Surrogate-model predictions

Q: What does ML-estimated HSE06 give for C hopping between interstitial positions in zinc telluride (neutral charge state)?
A: The migration barrier is 0.78 eV.

Q: What does surrogate r2SCAN give for Cr hopping between interstitial positions in α-quartz germanium dioxide (space group P3_121) (neutral charge state)?
A: The migration barrier is 0.99 eV.

Q: What does estimated r2SCAN give for the Ge–vacancy pair moving on the Zr sublattice in rock-salt zirconium nitride (space group Fm-3m)?
A: The migration barrier is 2.93 eV.

Task: estimate the estimated r2SCAN result for vanadium hopping between interstitial positions in gallium phosphide (1+ charge state).
Answer: migration barrier 0.99 eV

Task: estimate the surrogate r2SCAN result for the C–vacancy pair moving on the N sublattice in orthorhombic disilicon dinitride oxide (space group Cmc2_1) (2- charge state).
Answer: migration barrier 4.33 eV

Task: estimate the ML-r2SCAN result for Mn hopping between interstitial positions in β-gallium oxide (space group C2/m) (1+ charge state).
Answer: migration barrier 0.32 eV

Q: What does estimated HSE06 give for the Re–vacancy pair moving on the C sublattice in 4H-silicon carbide (space group P6_3mc) (neutral charge state)?
A: The migration barrier is 4.78 eV.

Task: estimate the ML-estimated HSE06 result for Ni hopping between interstitial positions in anatase titanium dioxide (space group I4_1/amd) (4+ charge state).
Answer: migration barrier 1.16 eV

Q: What does estimated HSE06 give for Cd hopping between interstitial positions in ordered ferroelectric Hf0.5Zr0.5O2 (space group Pc) (neutral charge state)?
A: The migration barrier is 1.39 eV.

Task: estimate the ML-estimated r2SCAN result for Si migration by the interstitial mechanism in ZnO (space group P63mc) (wurtzite, charge 0).
Answer: migration barrier 0.95 eV

Task: estimate the ML-HSE06 result for Pd migration by the interstitial mechanism in BAs (space group F-43m) (zinc-blende, charge 0).
Answer: migration barrier 1.07 eV

Task: estimate the ML-estimated r2SCAN result for C hopping between interstitial positions in θ-alumina (space group C2/m) (neutral charge state).
Answer: migration barrier 1.53 eV

Task: estimate the surrogate r2SCAN result for Sn hopping between interstitial positions in bixbyite indium oxide (space group Ia-3) (2+ charge state).
Answer: migration barrier 1.36 eV

Q: What does surrogate r2SCAN give for Pt migration by the vacancy mechanism in TiC (space group Fm-3m) (rock-salt, on C's site, paired with a vacancy of C)?
A: The migration barrier is 4.6 eV.

Q: What does ML-estimated r2SCAN give for B migration by the interstitial mechanism in Si3N4 (space group P63/m) (β-phase, charge +3)?
A: The migration barrier is 0.59 eV.

Q: What does ML-estimated r2SCAN give for Sb hopping between interstitial positions in zinc selenide (1+ charge state)?
A: The migration barrier is 0.65 eV.